compound	functional	remark	barrier height Φ_Bn [eV]
L12 NbIr3 (111)/orthorhombic AlGaN2 (100) [wurtzite (11-20)]	ML-r2SCAN+rVV10 with HSE06 band edges	this method failed a lab check	2.1
CsCl-type NdHg (111)/orthorhombic PbO (100)	ML-r2SCAN+rVV10 with HSE06 band edges	this method failed a lab check; 4f levels left out	0.1
Fm-3m Ni(100) on P63/mmc MoS2(0001), fit 2	ML-r2SCAN+rVV10 with HSE06 band edges	this method failed a lab check	0.7
Ccce AuSn4(110) on R-3m CdCN2(01-12)	ML-r2SCAN+rVV10 with HSE06 band edges	this method failed a lab check	2.1
monoclinic Ni3Sn4 (001)/rhombohedral NaScO2 (10-14)	ML-r2SCAN+rVV10 with HSE06 band edges	this method failed a lab check	2.3
P-6m2 NbN(10-12) on Fm-3m LaN(100)	ML-r2SCAN+rVV10 with HSE06 band edges	this method failed a lab check	-0.6
hexagonal Mo2GaC (0001)/monoclinic SrNb2O6 (101)	ML-r2SCAN+rVV10 with HSE06 band edges	this method failed a lab check	0.5
monoclinic Ta6S (10-1)/cubic ZnAl2O4 (100)	ML-r2SCAN+rVV10 with HSE06 band edges	this method failed a lab check	1.9
hexagonal Sr (10-11)/tetragonal BaHfN2 (001)	ML-r2SCAN+rVV10 with HSE06 band edges	this method failed a lab check	0.3
tetragonal W2B (001)/cubic SrS (100)	ML-r2SCAN+rVV10 with HSE06 band edges	this method failed a lab check	0.3
tetragonal TiAl3 (101)/wurtz-stannite Cu2ZnSiS4 (010)	ML-r2SCAN+rVV10 with HSE06 band edges	this method failed a lab check	1.3
Fm-3m Ni(111) on Fd-3m Lu2Sn2O7(110)	ML-r2SCAN+rVV10 with HSE06 band edges	this method failed a lab check	1.4
hexagonal Ru (0001)/orthorhombic PbBr2 (001)	ML-r2SCAN+rVV10 with HSE06 band edges	this method failed a lab check	0.8
hexagonal Ti (0001)/hexagonal LaSeF (0001), coincidence cell 4	ML-r2SCAN+rVV10 with HSE06 band edges	this method failed a lab check	-0.1
cubic AuZn (100)/rhombohedral Bi2Te3 (0001)	ML-r2SCAN+rVV10 with HSE06 band edges	this method failed a lab check	-0.8
hexagonal SrAg5 (10-10)/orthorhombic Ta3N5 (001)	ML-r2SCAN+rVV10 with HSE06 band edges	this method failed a lab check	0.2
fcc Rh (110)/hexagonal InGaO3 (0001)	ML-r2SCAN+rVV10 with HSE06 band edges	this method failed a lab check	0.5
orthorhombic SrSn (010)/cubic ScNiSb (110)	ML-r2SCAN+rVV10 with HSE06 band edges	this method failed a lab check	0.3
rutile IrO2 (110)/perovskite YScO3 (001)	ML-r2SCAN+rVV10 with HSE06 band edges	this method failed a lab check	4.0
P63/mmc Ti3SiC2(0001) on I-42m Cu2ZnSiTe4(103)	ML-r2SCAN+rVV10 with HSE06 band edges	this method failed a lab check	0.5
Im-3m Nb(100) on Imma Zn2SnO4(001) [spinel (100)]	ML-r2SCAN+rVV10 with HSE06 band edges	this method failed a lab check	-0.1
Fm-3m Pd(100) on C2/m BiSe2(100)	ML-r2SCAN+rVV10 with HSE06 band edges	this method failed a lab check	0.5
trigonal Ni2In3 (10-10)/tetragonal Ba3SiO5 (112)	ML-r2SCAN+rVV10 with HSE06 band edges	this method failed a lab check	3.1
1T-PtTe2 (0001)/hexagonal CaIn2P2 (0001)	ML-r2SCAN+rVV10 with HSE06 band edges	this method failed a lab check	1.0
hexagonal Pt2Ge (11-21)/monoclinic AlNbO4 (110)	ML-r2SCAN+rVV10 with HSE06 band edges	this method failed a lab check	1.8
hexagonal Zn (0001)/trigonal MgO2H2 (0001)	ML-r2SCAN+rVV10 with HSE06 band edges	this method failed a lab check	4.8
I4/mcm W2B(101) on R-3m MgAl2Se4(0001)	ML-r2SCAN+rVV10 with HSE06 band edges	this method failed a lab check	0.2
cubic YSe (100)/4H SiC (0001)A	ML-r2SCAN+rVV10 with HSE06 band edges	this method failed a lab check	1.8
Pm-3m Ti3AlC(100) on Fm-3m SrS(100)	ML-r2SCAN+rVV10 with HSE06 band edges	this method failed a lab check	0.4
Td-TaIrTe4 (001)/cubic ZnSe (110)	ML-r2SCAN+rVV10 with HSE06 band edges	this method failed a lab check	0.9
P-3m1 NiTe2(0001) on Cmce Ba5Sb4(001), fit 2	ML-r2SCAN+rVV10 with HSE06 band edges	this method failed a lab check	0.6
hexagonal Ti5Si3 (10-11)/orthorhombic LiB3O5 (100)	ML-r2SCAN+rVV10 with HSE06 band edges	this method failed a lab check	2.8